* junction between AgTaO3 and PbSnO3, pseudomorphic on SrTiO3(001): an ML model of a dielectric-dependent hybrid with spin–orbit coupling (remark: this method failed a lab check) barrier height for holes going from the first layer to the second layer 0.1 eV
* junction between SrSn0.75Ge0.25O3 and CaZrO3, pseudomorphic on LaAlO3(001): an ML model of a dielectric-dependent hybrid with spin–orbit coupling (remark: this method failed a lab check) barrier height for holes going from the first layer to the second layer -0.3 eV
* junction between Ba0.5Ca0.5Zr0.25Sn0.75O3 and BaHf0.25Sn0.75O3, pseudomorphic on SrHfO3(001): an ML model of a dielectric-dependent hybrid with spin–orbit coupling (remark: this method failed a lab check) barrier height for holes going from the first layer to the second layer -0.1 eV
* junction between PbHfO3 and NaSbO3, pseudomorphic on LaInO3(001): an ML model of a dielectric-dependent hybrid with spin–orbit coupling (remark: this method failed a lab check) barrier height for holes going from the first layer to the second layer 1.1 eV
* junction between β-AlGaO3 and β-Ga2O3, pseudomorphic on β-Al0.5In0.25Ga1.25O3(010): an ML model of a dielectric-dependent hybrid with spin–orbit coupling (remark: this method failed a lab check) barrier height for holes going from the first layer to the second layer 0.0 eV
* junction between K0.5Ag0.5SbO3 and LaAl0.5In0.5O3, pseudomorphic on BiSc0.75Lu0.25O3(001): an ML model of a dielectric-dependent hybrid with spin–orbit coupling (remark: this method failed a lab check) barrier height for holes going from the first layer to the second layer 0.5 eV
* junction between LaGaO3 and BaTiO3, pseudomorphic on PrScO3(001): an ML model of a dielectric-dependent hybrid with spin–orbit coupling (remark: this method failed a lab check) barrier height for holes going from the first layer to the second layer -0.3 eV
* junction between β-Al0.25In0.25Ga1.5O3 and β-In2O3, pseudomorphic on β-Al1.5In0.25Sc0.25O3(001): an ML model of a dielectric-dependent hybrid with spin–orbit coupling (remark: this method failed a lab check) barrier height for holes going from the first layer to the second layer -0.5 eV
* junction between PbSnO3 and KTaO3, pseudomorphic on SrSn0.5Ti0.5O3(001): an ML model of a dielectric-dependent hybrid with spin–orbit coupling (remark: this method failed a lab check) barrier height for holes going from the first layer to the second layer 0.6 eV
* junction between β-Al1.25Ga0.75O3 and β-Al0.5In0.25Ga1.25O3, pseudomorphic on β-Ga2O3(001): an ML model of a dielectric-dependent hybrid with spin–orbit coupling (remark: this method failed a lab check) barrier height for holes going from the first layer to the second layer -0.2 eV
* junction between β-Al1.5Ga0.5O3 and β-AlIn0.5Ga0.5O3, pseudomorphic on β-Al0.5Ga1.5O3(−201): an ML model of a dielectric-dependent hybrid with spin–orbit coupling (remark: this method failed a lab check) barrier height for holes going from the first layer to the second layer -0.7 eV
* SrZr0.25Sn0.75O3/Ca0.5Pb0.5SnO3 on K0.5Ag0.5NbO3(001): an ML model of a dielectric-dependent hybrid with spin–orbit coupling (remark: this method failed a lab check) barrier height for holes going from the first layer to the second layer -1.4 eV
* junction between NaTa0.75Nb0.25O3 and KTa0.5Nb0.5O3, pseudomorphic on SrTiO3(001): an ML model of a dielectric-dependent hybrid with spin–orbit coupling (remark: this method failed a lab check) barrier height for holes going from the first layer to the second layer -0.1 eV
* junction between Ba0.5Sr0.5Zr0.25Sn0.75O3 and LaSc0.25Y0.75O3, pseudomorphic on PbSnO3(001): an ML model of a dielectric-dependent hybrid with spin–orbit coupling (remark: this method failed a lab check) barrier height for holes going from the first layer to the second layer -0.6 eV
* PbTiO3/Ba0.5Pb0.5Hf0.25Ti0.75O3 on Ba0.5Sr0.5Zr0.25Ge0.75O3(001): an ML model of a dielectric-dependent hybrid with spin–orbit coupling (remark: this method failed a lab check) barrier height for holes going from the first layer to the second layer 0.4 eV
* junction between LaAl0.25Sc0.75O3 and SrSnO3, pseudomorphic on Ba0.5Pb0.5ZrO3(001): an ML model of a dielectric-dependent hybrid with spin–orbit coupling (remark: this method failed a lab check) barrier height for holes going from the first layer to the second layer 0.6 eV
* junction between BaSn0.5Ge0.5O3 and Ba0.5Ca0.5HfO3, pseudomorphic on YScO3(001): an ML model of a dielectric-dependent hybrid with spin–orbit coupling (remark: this method failed a lab check) barrier height for holes going from the first layer to the second layer 0.2 eV
* β-Al1.25Ga0.75O3/β-Al0.75Ga1.25O3 on β-AlGaO3(010): an ML model of a dielectric-dependent hybrid with spin–orbit coupling (remark: this method failed a lab check) barrier height for holes going from the first layer to the second layer -0.1 eV
* junction between β-Al1.25Ga0.75O3 and β-Ga2O3, pseudomorphic on β-Ga2O3(−201): an ML model of a dielectric-dependent hybrid with spin–orbit coupling (remark: this method failed a lab check) barrier height for holes going from the first layer to the second layer -0.3 eV
* Ba0.5Pb0.5Hf0.75Sn0.25O3/YLuO3 on KNbO3(001): an ML model of a dielectric-dependent hybrid with spin–orbit coupling (remark: this method failed a lab check) barrier height for holes going from the first layer to the second layer -0.2 eV
* junction between β-Al0.25In0.25Ga1.5O3 and β-Al1.25In0.5Ga0.25O3, pseudomorphic on β-Al0.75Ga1.25O3(−201): an ML model of a dielectric-dependent hybrid with spin–orbit coupling (remark: this method failed a lab check) barrier height for holes going from the first layer to the second layer 0.0 eV
* junction between β-Ga2O3 and β-Al1.5Ga0.5O3, pseudomorphic on β-Al1.25In0.5Ga0.25O3(010): an ML model of a dielectric-dependent hybrid with spin–orbit coupling (remark: this method failed a lab check) barrier height for holes going from the first layer to the second layer 0.2 eV
* junction between La0.5Bi0.5Ga0.5Y0.5O3 and PbZrO3, pseudomorphic on AgNbO3(001): an ML model of a dielectric-dependent hybrid with spin–orbit coupling (remark: this method failed a lab check) barrier height for holes going from the first layer to the second layer -0.1 eV
* junction between Ca0.5Pb0.5Zr0.5Ge0.5O3 and Y0.5Bi0.5Al0.25Sc0.75O3, pseudomorphic on SrTiO3(001): an ML model of a dielectric-dependent hybrid with spin–orbit coupling (remark: this method failed a lab check) barrier height for holes going from the first layer to the second layer -0.1 eV
* junction between AgNbO3 and KTaO3, pseudomorphic on K0.5Na0.5TaO3(001): an ML model of a dielectric-dependent hybrid with spin–orbit coupling (remark: this method failed a lab check) barrier height for holes going from the first layer to the second layer 0.9 eV
* junction between Sr0.5Ca0.5SnO3 and NaSbO3, pseudomorphic on BiInO3(001): an ML model of a dielectric-dependent hybrid with spin–orbit coupling (remark: this method failed a lab check) barrier height for holes going from the first layer to the second layer -0.2 eV
* junction between β-Al0.5In0.25Ga1.25O3 and β-Al1.5In0.25Ga0.25O3, pseudomorphic on β-Al1.25Ga0.75O3(010): an ML model of a dielectric-dependent hybrid with spin–orbit coupling (remark: this method failed a lab check) barrier height for holes going from the first layer to the second layer 0.3 eV
* junction between AgTaO3 and AgNbO3, pseudomorphic on CaZr0.75Ti0.25O3(001): an ML model of a dielectric-dependent hybrid with spin–orbit coupling (remark: this method failed a lab check) barrier height for holes going from the first layer to the second layer -0.3 eV
* junction between Ba0.5Ca0.5TiO3 and Ca0.5Ba0.5Sn0.25Ti0.75O3, pseudomorphic on SrTiO3(001): an ML model of a dielectric-dependent hybrid with spin–orbit coupling (remark: this method failed a lab check) barrier height for holes going from the first layer to the second layer 0.3 eV
* junction between AgNbO3 and KTaO3, pseudomorphic on PrScO3(001): an ML model of a dielectric-dependent hybrid with spin–orbit coupling (remark: this method failed a lab check) barrier height for holes going from the first layer to the second layer 0.8 eV
* junction between SrGeO3 and PbHfO3, pseudomorphic on YInO3(001): an ML model of a dielectric-dependent hybrid with spin–orbit coupling (remark: this method failed a lab check) barrier height for holes going from the first layer to the second layer -0.7 eV
* junction between Ba0.5Sr0.5HfO3 and La0.5Bi0.5InO3, pseudomorphic on BaSnO3(001): an ML model of a dielectric-dependent hybrid with spin–orbit coupling (remark: this method failed a lab check) barrier height for holes going from the first layer to the second layer -1.1 eV